## GaMg₂NaS₄ [No. 121]
ML-r²SCAN shifted to the HSE06 gap results
optical absorption edge at 1 μm⁻¹ (direct transitions only): 4.28 eV

## Al₂InSb₃ [No. 186], Cᵢ defect
ML-r²SCAN+rVV10, against HSE06's band edges results
distance of the deepest charge transition level from the closer band edge: 0.362 eV

## Lu2Bi [P4/nmm]
ML-DFT-r2SCAN results
interband contribution to ε2 at 5 eV: 9.6

## Mn₄Pu₄K₅F₂₄ [No. 59]
ML-r²SCAN+U results
vibrational contribution to the free energy at 1000 K: -356 meV/atom

## MoFe₁₈La₇O₃₄ [No. 174]
ML-r²SCAN+U results
maximum local magnetic moment: 3.82 μB

## Na3LaIn2Te6 [C2/m]
ML-r²SCAN with spin–orbit coupling results
energy separation of the spin-split conduction bands: 0.0 meV

## Ba₂ZnGa₂O₆ [No. 2]
ML-r²SCAN+U results
highest lattice vibrational frequency: 767 cm-1

## GeWC₂Se₄N₂ [No. 12]
ML-r²SCAN+rVV10 results
single-crystal elastic constant C13: 9 GPa

## N₅₉B₂₄Co₁₇ glass
ML-DFT-r2SCAN results
remark: a learned potential made the glass
average bond length d_avg: 1.922 angstrom

## Sn₂NiMg₈ [No. 71]
ML-DFT-r2SCAN results
interband contribution to ε2 at 2 eV: 42.3

## Sc₂LuMn₇ [No. 152]
ML-DFT-r2SCAN results
unscreened Drude plasma energy: 1.13 eV

## WIrV [No. 205]
ML-DFT-r2SCAN results
vibrational contribution to the free energy at 1000 K: -365 meV/atom

## Pt₇Ti [No. 139]
ML-DFT-r2SCAN results
width of the energy range where the principal components of Re ε differ in sign: 0.000 eV

## Nb₄Sc₃Mg₃ [No. 12]
ML-DFT-r2SCAN results
E_coh: 4.23 eV/atom

## disodium dimolybdate [No. 2]
ML-r²SCAN with spin–orbit coupling results
r2SCAN Eg w/ SOC: 3.66 eV

## Sc3MgFe2 [P4/mmm]
ML-DFT-r2SCAN results
interband ε2 averaged over 800–2500 nm: 28.5